Estimated by a model fitted to DFT

P6_3/mmc Ti2AlN (0001) on Pm-3m PaIr3 (110) by surrogate r2SCAN+rVV10 → work of separation 5.75 J/m2
Pnma MoGe2 (001) on P4_2/nmc ZrO2 (101) by surrogate r2SCAN+rVV10 (remark: this method failed a lab check: work of separation) → work of separation 1.81 J/m2
Fm-3m Pb (111) on Fd-3m LiZn (100) by surrogate r2SCAN+rVV10 → work of separation 1.33 J/m2
C2/m Y2Si2O7 (110) on I-42d CuBS2 (101) by surrogate r2SCAN+rVV10 → work of separation 1.02 J/m2
P4_2/mnm GeO2 (101) on F-43m SiC (110) by surrogate r2SCAN+rVV10 → work of separation 3.23 J/m2
R-3c Al2O3(01-12) on I-42d CdSiAs2(101) by surrogate r2SCAN+rVV10 → work of separation 0.37 J/m2
I4/mmm ZrAl3(001) on I-42d ZnSnAs2(110) by surrogate r2SCAN+rVV10 (remark: this method failed a lab check: work of separation) → work of separation 1.45 J/m2
Pmn2_1 Cu2MgSiSe4 (010) on Fm-3m BaF2 (111) by surrogate r2SCAN+rVV10 → work of separation 0.27 J/m2
P4/mbm Hf3Ge2 (111) on Cmcm YGe3 (010) by surrogate r2SCAN+rVV10 → work of separation 3.19 J/m2
Fd-3m LuRh2 (110) on P6_3/mmc Co (0001) by surrogate r2SCAN+rVV10 → work of separation 3.55 J/m2
P21/m TaSe3(10-1) on Pnma LaYO3(110) by surrogate r2SCAN+rVV10 (remark: this method failed a lab check: work of separation) → work of separation 0.42 J/m2
Pbcn W2C (010) on Fm-3m Cu (100) by surrogate r2SCAN+rVV10 → work of separation 3.84 J/m2
Pnma Ni2Ge (001) on P4_2/mnm IrO2 (110) by surrogate r2SCAN+rVV10 → work of separation 2.79 J/m2
P6/mmm YSi2 (10-10) on Pnma Nb2C (011) by surrogate r2SCAN+rVV10 → work of separation 2.58 J/m2
Pm-3n Mo3Ga (111) on Im-3m V (110) by surrogate r2SCAN+rVV10 → work of separation 4.92 J/m2
P6_3/mmc Cd (0001) on Fm-3m K2SnCl6 (111) by surrogate r2SCAN+rVV10 (remark: this method failed a lab check: work of separation) → work of separation 0.28 J/m2